Surrogate-model predictions

At the surrogate HSE06 level, Be on Hf's site next to W on Hf's site in HfO2 [Pca21] (remark: shallow levels aren't counted) shows a (-2/-1) charge transition level above the VBM of 3.96 eV.

According to ML-HSE06, Al on Zr's site next to Si on Zr's site in monoclinic ZrO2 [P21/c] (remark: shallow levels aren't counted) has a (+1/+2) charge transition level above the VBM of 0.43 eV.

According to surrogate HSE06, a pair made of chlorine at an interstitial site and beryllium at an interstitial site in alpha-Al2O3 [R-3c] (remark: shallow levels aren't counted) has a (-1/+1) charge transition level above the VBM of 6.5 eV.